{"formula": "amorphous AsSbS (atomic ratio As:Sb:S = 20:62:18)", "xc": "ML-r²SCAN+rVV10", "remark": "a learned potential made the glass", "Young's modulus [GPa]": 30.7}